PbMgLa2O6 (R-3) by ML-r2SCAN (remark: without LO-TO splitting) => top optical phonon 618 cm⁻¹
VCaSbO6 (Pbcn) by ML-r2SCAN+U (remark: without LO-TO splitting) => top optical phonon 820 cm⁻¹
WFeScNaO6 (P2_1) by ML-r2SCAN+U (remark: without LO-TO splitting) => top optical phonon 849 cm⁻¹
AlNbMgCaO6 (P2_12_12_1) by ML-r2SCAN (remark: without LO-TO splitting) => top optical phonon 848 cm⁻¹
Fr2NaRuF6 (Fm-3m) by ML-r2SCAN (remark: without LO-TO splitting) => top optical phonon 517 cm⁻¹
Li2BaSiF8 (P2/m) by ML-r2SCAN (remark: without LO-TO splitting) => top optical phonon 762 cm⁻¹
Ti4FeMgO10 (Amm2) by ML-r2SCAN+U (remark: without LO-TO splitting) => top optical phonon 793 cm⁻¹
Si4B12O13 (P-3m1) by ML-r2SCAN (remark: without LO-TO splitting) => top optical phonon 1419 cm⁻¹
Ru3Sn2Sc7N3 (Fmm2) by ML-r2SCAN (remark: without LO-TO splitting) => top optical phonon 555 cm⁻¹
MgTlIO6 (P312) by ML-r2SCAN (remark: without LO-TO splitting) => top optical phonon 711 cm⁻¹
Ta3Ba2KO10 (P4/mmm) by ML-r2SCAN (remark: without LO-TO splitting) => top optical phonon 898 cm⁻¹
BiTaSnO6 (Ima2) by ML-r2SCAN (remark: without LO-TO splitting) => top optical phonon 830 cm⁻¹
FeSrO2Br (C2/m) by ML-r2SCAN+U (remark: without LO-TO splitting) => top optical phonon 667 cm⁻¹
CaB4O7 (Cmcm) by ML-r2SCAN+U (remark: without LO-TO splitting) => top optical phonon 1289 cm⁻¹
ScSbS3 (Pnma) by ML-r2SCAN+rVV10 (remark: without LO-TO splitting) => top optical phonon 362 cm⁻¹
Ba2Rh3O9 (I23) by ML-r2SCAN (remark: without LO-TO splitting) => top optical phonon 644 cm⁻¹
Ta2AlKO7 (P-1) by ML-r2SCAN (remark: without LO-TO splitting) => top optical phonon 972 cm⁻¹
In2BiSe4 (P4/nnc) by ML-r2SCAN+rVV10 (remark: without LO-TO splitting) => top optical phonon 242 cm⁻¹
MgCa4F10 (I4/m) by ML-r2SCAN (remark: without LO-TO splitting) => top optical phonon 429 cm⁻¹
SnZrGeTe5O (P-3) by ML-r2SCAN+rVV10 (remark: without LO-TO splitting) => top optical phonon 550 cm⁻¹
CeFrSe2 (P4/nnc) by ML-r2SCAN+rVV10 (remark: without LO-TO splitting) => top optical phonon 170 cm⁻¹
BiHg2Dy5 (I4/mcm) by ML-r2SCAN+rVV10 (remark: without LO-TO splitting) => top optical phonon 154 cm⁻¹
Bi2SrSiO6 (P2_1/c) by ML-r2SCAN (remark: without LO-TO splitting) => top optical phonon 849 cm⁻¹
Y2La3Si5 (C2/c) by ML-r2SCAN (remark: without LO-TO splitting) => top optical phonon 382 cm⁻¹
TiAg3Br2F6 (C2/m) by ML-r2SCAN (remark: without LO-TO splitting) => top optical phonon 531 cm⁻¹
Y2Te5O13 (I-4m2) by ML-HSE06 (remark: without LO-TO splitting) => top optical phonon 805 cm⁻¹
ordered Ba3.5Ca0.5IrO6 (R32) by ML-r2SCAN (remark: without LO-TO splitting) => top optical phonon 572 cm⁻¹
ZnAl31As31Po (P-1) by ML-HSEsol (remark: without LO-TO splitting) => top optical phonon 410 cm⁻¹
C10H8O6Pb (C2/c) by ML-HSE06 (remark: without LO-TO splitting) => top optical phonon 3420 cm⁻¹
RbAcO2 (R-3m) by ML-r2SCAN+rVV10 (remark: without LO-TO splitting) => top optical phonon 404 cm⁻¹
Fe2SrAs2O (P6_3mc) by ML-r2SCANh (remark: without LO-TO splitting) => top optical phonon 653 cm⁻¹
K2OHCl (P2_1/m) by ML-r2SCAN (remark: without LO-TO splitting) => top optical phonon 3668 cm⁻¹